Provenance: each value below was estimated by a machine-learned model emulating the named method, and none was calculated or measured. Some random noise has been added.

When a pair made of a Li interstitial and an Ag interstitial in quartz (silica) (P3221, #154) is treated with estimated HSE06, the complex binding energy for neutral pair from neutral constituents (positive means attraction) is about 0.7 eV.
Note on a vacancy of N next to Pd on Al's site in wurtzite AlN (P63mc): pairing energy (> 0 is attractive) for neutral defects with estimated HSE06 is 3.2 eV.
The estimated r2SCAN+rVV10 relaxed work of separation (cost per unit area of detaching the film, with the impurity on the more favourable face) for the tin(100)/Hf-terminated hafnium diboride (0001) interface with 1.3e15 S atoms per square centimetre (remark: this method has passed no lab check, and failed one on pairs that react) is about 0.6 J m-2.
Estimated HSE06 | Sc on Si's site next to Sr on Ge's site in zinc-blende SiGe (F-43m, an ordered alloy) | binding energy E_b for neutral pair from neutral constituents (energy released on pairing) | about 2.7 eV
Entry for lithium aluminate (100) coated with ruthenium(0001), with 13.5 atoms/nm² of C at the boundary (remark: not checked against measurements): estimated r²SCAN relaxed separation work = about 0.2 J m-2.
The table lists the estimated r2SCAN+rVV10 relaxed work of separation for the gold(001)/lithium tantalate (101̄0) interface after the addition of F at a coverage of 1/3 ML (remark: this method failed a lab check: a work of adhesion's change between two substrates) as about 1.36 J m-2.
With estimated r²SCAN, the segregation energy (minimum dopant energy over interface sites minus its energy within the semiconductor) for the amorphous Ta₀.₆Si₀.₄O₂.₃/silicon(001) interface with As occupying one Si site (remark: an idealized interface; a learned potential made the glass) is -0.60 eV.
In the case of an interface between thallium and silicon(001) containing interstitial B (remark: an idealized interface), the segregation energy from estimated r²SCAN is -3.1 eV.
Checked the estimated r²SCAN segregation energy per atom (most stable interface position minus a position inside the semiconductor) for the H_i defect placed at the amorphous Al₀.₆Hf₀.₄O₁.₇-on-SiGe(001) interface (remark: an idealized interface; a learned potential made the glass) and got -1.4 eV.
What does estimated HSE06 give for the pair binding energy (energy cost of separating the pair) for neutral pair from neutral constituents of a Ca-for-Hf substitution adjacent to a Cu-for-Hf substitution in m-HfO$_2$? -0.4 eV.
The value we adopt for the estimated HSE06 pairwise binding energy of an adsorbed Fe atom and an added Cl atom on top of the layer in adjacent positions in the monolayer molybdenum diselenide lattice (remark: all defects neutral) is about 3.2 eV.
The estimated r²SCAN value of the work of separation (relaxed, with the impurity staying on whichever surface gives the lower energy) for nickel monoaluminide (110) on magnesium fluoride (100) with a sheet density of 3.6e14 Mn atoms per cm² where the two meet (remark: not checked against measurements) is 0.5 J m-2.
The interface segregation energy (lowest-energy interface site minus semiconductor bulk site) for the Zr₂Cu/silicon(111) interface with As occupying one Si site (remark: an idealized interface), according to estimated r²SCAN, is -1.0 eV.
